Estimated by a model fitted to DFT

| Crystal | Space group | System | Functional | Result |
|---|---|---|---|---|
| zinc-blende GaP | F-43m | Al atom occupying a Ga site next to Mg in place of one Ga atom | surrogate HSE06 | energy gain upon Al_Ga(0) + Mg_Ga(-1) → Al_Ga–Mg_Ga(-1) 0.01 eV |
| wurtzite ZnO | - | In_Zn-Ni_Zn pair | surrogate HSE06 | neutral-state association energy -0.03 eV |
| monoclinic ZrO2 | - | In on Zr's site next to Si on O's site | ML-HSE06 | neutral-state association energy 3.21 eV |
| 4H-SiC | - | F interstitial beside B substituting for C | surrogate HSE06 | energy released by the reaction B_C(0) + F_i(+1) → B_C–F_i(+1) 2.17 eV |
| wurtzite GaN | P63mc | C at a N site paired with a Hf atom occupying a Ga site | ML-estimated HSE06 | binding energy (positive if they attract) (C_N(0) + Hf_Ga(+1) → C_N–Hf_Ga(+1)) 0.03 eV |
| diamond | - | Sn_C-Cr_i pair | surrogate HSE06 | binding energy when E_F lies at the valence band's top 0.77 eV |
| polar orthorhombic HfO2 | - | Ca_Hf substitutional defect and N at a site normally held by O side by side | ML-estimated HSE06 | energy gain upon Ca_Hf(-2) + N_O(+3) → Ca_Hf–N_O(+1) 1.72 eV |
| zinc-blende InP | F-43m | single S atom replacing P as a nearest neighbour of Ga on the P sublattice | surrogate HSE06 | stabilization energy of the pair in Ga_P(+1) + S_P(+1) → Ga_P–S_P(+2) -0.09 eV |
| silicon | - | Se-on-Si substitution and an extra Co atom between lattice sites on neighbouring sites | ML-estimated HSE06 | neutral complex dissociation energy 0.63 eV |
| HfZrO4 | Pc | nearest-neighbor pair of strontium substituting for hafnium and substitutional beryllium on the zirconium sublattice, an ordered alloy | ML-predicted HSE06 | energy gain upon Be_Zr(-2) + Sr_Hf(-2) → Be_Zr–Sr_Hf(-4) -0.05 eV |
| zinc-blende GaSb | F-43m | S on Sb's site next to Zn on Ga's site | ML-HSE06 | binding energy evaluated at mid-gap 0.51 eV |
| β-Ga2O3 | - | B_Ga-Mg_Ga complex | estimated HSE06 | pair binding energy (B_Ga(+1) + Mg_Ga(0) → B_Ga–Mg_Ga(+1)) 0.58 eV |